formula  symmetry  system  theory  remark  result
Al16 Ge1 Si7 Te8  R3m, no. 160  (01$\bar{1}$2)-oriented surface, from the bulk band edges  ML-HSE06 hybrid DFT  -  ionization potential 5.17 eV
ZnNi2WO6  R3  -  ML-r2SCAN+U  without LO-TO splitting  maximum zone-center phonon frequency (no LO-TO splitting) 826 cm^-1
hexagonal C(0001)/hexagonal WS$_2$(0001) interface, lattice match 2  -  -  ML-r2SCAN+rVV10 with HSE06 band edges  this method failed a lab check  n-type barrier height 0.61 eV
Cu1 Mg2 Pd2 Sc3 Ti1  Amm2, no. 38  -  ML-r2SCAN meta-GGA  -  shear elastic modulus 28.2 GPa